crystal & space group & case & theory & remark & result \\
\hline
amorphous Zr40Hf38La22 oxide & - & - & ML-r2SCAN+rVV10 & a learned potential made the glass & Young's modulus 124 GPa \\
LiBa2ReN4(10-1) slab & #11 & from the bulk band edges & ML-DFT (r2SCAN) & - & ionization potential 2.7 eV \\